Surrogate-model predictions

estimated r2SCAN+rVV10 predicts that a B13C2(0001) (R-3m)/WS2(0001) (P6_3/mmc) stack (remark: this method failed a lab check: work of separation) has a work of separation (WoS) of 1 J m⁻².
estimated r2SCAN+rVV10 gives Pm-3m RuAl(100) on I-4 Ni3P(100) a work of separation (WoS) of 4.9 J m⁻².
estimated r2SCAN+rVV10 gives a W(110) (Im-3m)/Li(110) (Im-3m) stack a work of separation (WoS) of 2.4 J m⁻².
estimated r2SCAN+rVV10 gives a Ti5Si3(10-10) (P6_3/mcm)/Ag2O3(010) (Fdd2) stack (remark: this method failed a lab check: work of separation) a work of separation (WoS) of 10.5 J m⁻².
estimated r2SCAN+rVV10 predicts that an YMg(111) (Pm-3m)/Rh(111) (Fm-3m) stack has a work of separation (WoS) of 3.9 J m⁻².
estimated r2SCAN+rVV10 gives an Y5Ge3(0001) (P6_3/mcm)/Zr(0001) (P6_3/mmc) stack a work of separation (WoS) of 2.8 J m⁻².
estimated r2SCAN+rVV10 predicts that a NbAu2(10-11) (P6/mmm)/Bi2O2Te(112) (I4/mmm) stack (remark: this method failed a lab check: work of separation) has a work of separation (WoS) of 1.4 J m⁻².
estimated r2SCAN+rVV10 gives an AuSn4(001) (Ccce)/Hf3Al3C5(0001) (P6_3/mmc) stack a work of separation (WoS) of 1.9 J m⁻².